Calculated results with some random noise added

| crystal | symmetry | case | functional | remark | result |
|---|---|---|---|---|---|
| 4H-SiC | - | (B_Si–P_C) defect complex | approximate HSE06 hybrid DFT | B_Si–P_C(+1) can rearrange into a lower defect; B_Si–P_C(0) can rearrange into a lower defect; at or just beyond a band edge in HSE06 | transition level above valence band (+1/0) -0.33 eV |
| monoclinic HfO2 | P21/c | F on O's site next to Zr on Hf's site | approximate HSE06 hybrid DFT | - | transition level above valence band (0/-1) 5.95 eV |
| θ-Al₂O₃ | - | Si_Al | approximate HSE06 hybrid DFT | - | transition level above valence band (+1/-1) 6.36 eV |